Approximate values from a learned model for known or invented materials:

| compound | symmetry | functional | result |
|---|---|---|---|
| Ca3Pt3Cu | Cmcm | ML-DFT-r2SCAN | lowest free-carrier plasma energy 3.03 eV |
| CdGaPS | R3m, rhombohedral | ML-DFT-r2SCAN | mean longitudinal optical phonon energy 39.4 meV |
| Ce2HO2F | P-6m2, hexagonal | ML-r2SCAN shifted to the HSE06 gap | nc(589 nm) 2.01 |
| Ti4GeAs3 | P-3m1, trigonal | ML-DFT-r2SCAN | rms Fermi velocity ⟨v_F²⟩^(1/2) 3.00 ×10⁵ m/s |